Machine-learning estimates, not calculations

1. cubic LaSn3 (111)/cubic Mo (111): estimated r2SCAN+rVV10 work of separation 2.82 J/m²
2. tetragonal Ni3P (100)/cubic PrMg (100): estimated r2SCAN+rVV10 work of separation 3.42 J/m²